At the ML-r2SCAN meta-GGA level, MgScP (P21/m, no. 11) shows a magnetic moment per atom of 0.002 Bohr magnetons per atom.